Estimates for ideal, clean interfaces

Compound & Method & Remark & Ideal work of separation (W$_{sep}$) [J/m²] \\
\hline
P-6m2 TaN(10-11) on P63/mmc Hf3Al3C5(0001) & estimated r2SCAN+rVV10 & - & 3.3 \\
tetragonal zirconia(101)/orthorhombic copper zinc silicon sulfide (010) stack & estimated r2SCAN+rVV10 & - & 0.8 \\
tetragonal titanium aluminide (001)/cubic MgAu(110) stack & estimated r2SCAN+rVV10 & - & 3.01 \\
orthorhombic TaNi$_{3}$(010)/tetragonal Ta$_{3}$B$_{2}$(110) stack & estimated r2SCAN+rVV10 & - & 5.37 \\
hexagonal indium nitride (10$\bar{1}$0)/orthorhombic strontium hafnate (010) stack & estimated r2SCAN+rVV10 & - & 1.67 \\
tetragonal dinickel boride (110)/cubic lanthanum monoselenide (100) stack & estimated r2SCAN+rVV10 & - & 2.34 \\
tetragonal indium(101)/trigonal CaCd$_{2}$P$_{2}$(10$\bar{1}$1) stack & estimated r2SCAN+rVV10 & this method failed a lab check: work of separation & 0.74 \\
rhombohedral barium titanate (11$\bar{2}$0)/cubic thallium hexachloroplatinate (110) stack & estimated r2SCAN+rVV10 & - & 0.37 \\
cubic iron rhodium (110)/hexagonal V$_{2}$GaC(0001) stack & estimated r2SCAN+rVV10 & - & 4.79 \\
cubic YZn(100)/tetragonal tin dioxide (100) stack & estimated r2SCAN+rVV10 & this method failed a lab check: work of separation & 4.81 \\
cubic YMg(111)/hexagonal magnesium(10$\bar{1}$0) stack & estimated r2SCAN+rVV10 & - & 1.72 \\
rhombohedral bismuth(01$\bar{1}$5)/orthorhombic scandium aluminate (110) stack & estimated r2SCAN+rVV10 & this method failed a lab check: work of separation & 0.48 \\
cubic gold(110)/cubic SrPd$_{2}$(111) stack & estimated r2SCAN+rVV10 & - & 2.38 \\
Fm-3m ErSb(100) on Pnma Ir2Si(100) & estimated r2SCAN+rVV10 & - & 2.78 \\
cubic gallium arsenide (110)/rhombohedral KLaTe$_{2}$(11$\bar{2}$0) stack & estimated r2SCAN+rVV10 & - & 0.46 \\
R-3c LaAlO3(10-14) on Fm-3m NaBr(110) & estimated r2SCAN+rVV10 & - & 0.54 \\